Estimated by a model fitted to DFT

ML-HSE06 hybrid DFT run on monoclinic HfO2 in P21/c, S on O's site next to Y on Hf's site (remark: shallow levels aren't counted) finished: trap level Et − Ev (2-/-) = 5.67 eV
surrogate HSE06 hybrid DFT run on zincblende Si₀.₅Ge₀.₅ in F-43m, complex formed by the germanium vacancy and a chromium interstitial, chemically ordered alloy (remark: shallow levels aren't counted) finished: trap level Et − Ev (2-/-) = 0.93 eV